Estimates from a network trained on simulations.

- amorphous Hf86Ba8Si6 oxide: ML-r²SCAN+rVV10 (remark: a learned potential made the glass) modulus of elasticity in tension 128 GPa
- InY3Te6 (Cmc21): ML-HSE06 predicted bandgap energy 1.4 eV